CrHoTeO₆ in P-31c, trigonal, at T = 300 K
functional: ML-r2SCAN+U
Γ_4ph as a percentage of Γ_total for heat-carrying phonons: 3.33